Values estimated by a neural network for materials that may not exist

| Compound | Symmetry | Case | Method | Remark | Result |
|---|---|---|---|---|---|
| Fe3B4 | Immm | (112) surface | ML-r²SCAN | - | ΔE_ads(OH) at the r²SCAN level -0.7 eV |
| a-Ta₀.₅₅Zr₀.₂₇Hf₀.₁₈O₂.₂₇₅ | - | - | ML-r²SCAN | a learned potential made the glass | static relative permittivity 20 |
| ZnTe(110) [F4̄3m] grown on V₃Sb(110) [Pm3̄n] | - | - | ML-r²SCAN+rVV10 | this method failed a lab check | work of separation 2.9 J/m² |
| Sr₅Ca₃Te₈ | No. 166 | Ca-on-Te antisite, in the growth that favours it most | ML-r²SCAN with HSE06 band edges | further charges may be stable | midgap formation energy 1.6 eV |
| In0.875Ga0.125P/In0.5Ga0.5As on GaAs(001) | - | - | ML-HSE06+SOC | this method failed a lab check | band offset VBM(In₀.₈₇₅Ga₀.₁₂₅P) − VBM(In₀.₅Ga₀.₅As) -0.5 eV |
| C₃₈H₃₂S₄Si₄ | No. 2 | - | ML-r²SCAN+rVV10 | - | effective hole mass 7 m_0 |
| SiO₂/HfO₂ (amorphous, oxide dipole layer with Po/Ga = 75/25) | - | - | ML-r²SCAN | a learned potential made the glass; this method failed a lab check; the HfO2 is largely crystalline | ΔVth -0.72 V |
| Zr₄Si₈Ni₂TePd₂Se | No. 107 | - | ML-r²SCAN | - | bulk modulus B 125 GPa |
| K₂BeGeS₄ | No. 121 | - | ML-r²SCAN+rVV10 | - | shear modulus of elasticity 21 GPa |
| Sn3SrTi4O12 | I4mm | Sn migration by the vacancy mechanism, charge: 2, path: the easiest | ML-r²SCAN on a learned potential's paths | - | diffusion energy barrier 1.9 eV |
| a-Al₂O₃ with a HfSr overlayer | - | - | ML-r²SCAN | a learned potential made the glass | work of adhesion Wad for rigid separation 2.5 J/m² |
| single-layer PtSe₂ on a NbC(100) electrode | - | - | ML-r²SCAN+rVV10 | - | work of adhesion W_adh for rigid separation 1.0 J/m² |
| Ag₂MgSiS₄ | No. 82 | (110) facet, from the bulk band edges | ML-r²SCAN | - | ionization potential (IP) 6.4 eV |
| Bi₆As₂P₃N₅Cl₄ | No. 3 | - | ML-r²SCAN+rVV10 | - | shear modulus of elasticity 15 GPa |
| KYS₂ | No. 166 | Co atom occupying an Y lattice site | ML-r²SCAN+rVV10 with HSE06 band edges | further charges may be stable | E(+1/0) - E_VBM 0.7 eV |
| As2O3 | Pccn | (010) surface | ML-r²SCAN | - | surface energy per unit area 0.1 J/m² |
| CsVI₆ | No. 15 | (101̄) facet | ML-r²SCAN+rVV10 | - | surface energy per unit area 0.2 J/m² |
| Dy₃Co₅O₁₂ | No. 230 | - | ML-HSE | 4f levels left out | estimated band-gap energy 3.4 eV |
| Al₃Mn₂Ir | No. 123 | - | ML-r²SCAN | - | shear modulus of elasticity 86 GPa |
| Nb4ZnCoSn6 | R-3 | - | ML-GGA-PBEsol | - | estimated band-gap energy 0.0 eV |
| Sc₆Cu₂IrOsAu₂ | No. 139 | (116) facet | ML-r²SCAN | - | surface energy per unit area 1.6 J/m² |
| BeCo₆Si₃B₆ | No. 3 | - | ML-r²SCAN | - | plasma energy ħω_p (r2SCAN) 1.7 eV |
| Re₂Co₃Al | No. 65 | - | ML-r²SCAN | - | Drude plasma energy ħΩ_p 3.3 eV |
| Mg2GaSbO6 | R3 | (11-23) surface | ML-r²SCAN | - | surface energy per unit area 1.7 J/m² |